According to an ML model of a dielectric-dependent hybrid+SOC, the interface of β-In0.25Ga1.75O3 with β-Al1.5In0.5O3, (−201) orientation, at the in-plane lattice constant of β-Al1.25In0.25Ga0.5O3 (remark: this method failed a lab check) has a conduction band offset (β-Al1.5In0.5O3 relative to β-In0.25Ga1.75O3) of 1.04 eV.